Surrogate-model predictions

Pm-3m SrHg(100) on Pnma CaSnO3(001) by estimated r²SCAN+rVV10 (remark: this method failed a lab check: work of separation) -> work of separation per unit area 2.3 J/m²
YF3 (101)/Ga2Te5 (100) junction by estimated r²SCAN+rVV10 -> work of separation per unit area 0.4 J/m²
Re (0001) in contact with NaTaO3 (120) by estimated r²SCAN+rVV10 (remark: this method failed a lab check: a work of adhesion's change between two substrates) -> interface separation energy 1.2 J/m²
I41/amd Zr9S2(101) on I4/mmm NbPd3(101) by estimated r²SCAN+rVV10 -> work of separation per unit area 4.1 J/m²
cubic CuI (110)/SrHfO3 (001) junction by estimated r²SCAN+rVV10 -> work of separation per unit area 0.8 J/m²
P63/mmc PtSn(10-11) on I4/mmm NbGa3(101) by estimated r²SCAN+rVV10 -> work of separation per unit area 2.7 J/m²
NbRh3 (111)/SrCaGe (001) junction by estimated r²SCAN+rVV10 (remark: this method failed a lab check: work of separation) -> work of separation per unit area 2.4 J/m²
Ir2P (110)/GaAs (100) junction by estimated r²SCAN+rVV10 (remark: this method failed a lab check: work of separation) -> work of separation per unit area 2.8 J/m²
FeP2 (010)/GaP (110) junction by estimated r²SCAN+rVV10 -> work of separation per unit area 1.1 J/m²
Zr(0001) on TaN-ended TaN(10−11) (tungsten carbide structure) by estimated r²SCAN+rVV10 (remark: this method has passed no lab check, and failed one on pairs that react) -> interface separation energy 4.5 J/m²
Sr(111) on HfO2(001) (baddeleyite structure) by estimated r²SCAN+rVV10 (remark: this method failed a lab check: a work of adhesion's change between two substrates) -> interface separation energy 1.5 J/m²
InGaSb2 (001) [zincblende (100)]/cubic C (100) junction by estimated r²SCAN+rVV10 -> work of separation per unit area 2.1 J/m²
Sc3InN (111)/RbLaO2 (0001) junction by estimated r²SCAN+rVV10 (remark: this method failed a lab check: work of separation) -> work of separation per unit area 0.4 J/m²
Dy (10-10)/PtGe (001) junction by estimated r²SCAN+rVV10 -> work of separation per unit area 3.7 J/m²
Sr3Sn2O7 (100)/PbS (100) junction by estimated r²SCAN+rVV10 -> work of separation per unit area 1.2 J/m²
Pm-3m LaSn3(100) on P63mc AlN(10-10) by estimated r²SCAN+rVV10 (remark: this method failed a lab check: work of separation) -> work of separation per unit area 2 J/m²